Machine-learning estimates, not calculations

Within ML-HSE06, C hopping via vacancies in Al2O3 in C2/m (θ-phase, on Al's site, paired with a vacancy of Al, charge -2) is found to have a long-range migration barrier of 3.04 eV.

I migration by the vacancy mechanism in HfO2 in Pca21 (polar orthorhombic, on O's site, paired with a vacancy of O, charge -1) was studied in ML-predicted r2SCAN, where its energy barrier for diffusion (excluding formation) equals 3.25 eV.